ML-r²SCAN+rVV10 with HSE06 band edges predicts that Cu(110) (Fm3̄m)/AlInP₂(112) (P4̄m2) [zincblende (110)] (remark: this method failed a lab check) has an n-type Schottky barrier of 1.04 eV.
ML-r2SCAN meta-GGA gives AcTcGe₃ in Pm3̄n an enthalpy of formation of -0.39 eV per atom.
ML-r²SCAN with HSE06 band edges gives ReO3 on SiGe(110) (remark: this method failed a lab check) an n-type Schottky barrier of 0.72 eV.
ML-r2SCAN meta-GGA predicts that the (310) surface of Sc₄Zr₂In₃N₃ in C2/c has an electron work function of 3.49 eV.